compound & space group & theory & bare plasma frequency ω$_{pl}$ [eV] \\
\hline
PtNi$_8$LaCa$_2$ & R$\bar{3}$m, rhombohedral & ML-r2SCAN & 2.72 \\